These calculated values have been blurred a little, so none is exact

Crystal, Symmetry, System, Method, Remark, Result
HfO2, Pca21, nearest-neighbour configuration of one La atom in place of a host Hf atom and F substituting for O, approximate HSE06, -, Fermi-level-dependent binding energy at the conduction band's bottom 0.61 eV
4H-SiC, -, As on the Si sublattice with the As_Si substitutional defect as its nearest neighbour, approximate HSE06, a level of As_Si–As_Si(0) may be missing, neutral binding energy -0.3 eV